Surrogate-model predictions

1. monoclinic HfO2 [P21/c], In on Hf's site next to a vacancy of Hf: ML-estimated HSE06 hybrid DFT complex binding energy for In_Hf′ + V_Hf^× ⇌ (In_Hf–V_Hf)′ (energy released on pairing) 0.23 eV
2. elemental silicon, Li–F complex (Li_i–F_Si): ML-predicted HSE06 hybrid DFT complex binding energy for F_Si^• + Li_i^• ⇌ (F_Si–Li_i)^•• (energy released on pairing) 0.45 eV
3. α-quartz SiO2 [P3221], P on O's site next to Sn on Si's site: ML-HSE06 hybrid DFT complex binding energy for P_O^•• + Sn_Si^× ⇌ (P_O–Sn_Si)^•• (energy released on pairing) 2.04 eV
4. beta-Ga2O3 [C2/m], Al on Ga's site next to Sb on Ga's site: ML-HSE06 hybrid DFT complex binding energy for Al_Ga^× + Sb_Ga^× ⇌ (Al_Ga–Sb_Ga)^× (energy released on pairing) 0.04 eV